Estimated by a model fitted to DFT

Compound	Method	Remark	Work of separation [J m⁻²]
spinel MgSc2S4(110) on a monoclinic Cu2SiS3(010) substrate	ML-r2SCAN+rVV10	-	0.73
Cu(111) in contact with InTaO4(−111)	ML-r2SCAN+rVV10	this method failed a lab check: a work of adhesion's change between two substrates	1.11
orthorhombic Cs2Se3(010) on a trigonal MgI2(01-11) substrate	ML-r2SCAN+rVV10	-	0.23
hexagonal Zr5Al3C(10-10) on a tetragonal MnF2(100) substrate	ML-r2SCAN+rVV10	this method failed a lab check: work of separation	2.15